formula, space group, theory, result
Th2CAs(10-13) slab, P63/mmc, ML-r2SCAN+rVV10, vacuum work function 3.25 eV
RuPO4, Cmcm, ML-r2SCAN0, predicted band gap 3.17 eV
LiPdAl, P4/nmm, ML-r2SCAN+rVV10, formation energy -0.61 eV per atom
TiMoAl, Pnma, ML-r2SCAN meta-GGA, bulk elastic modulus 158 GPa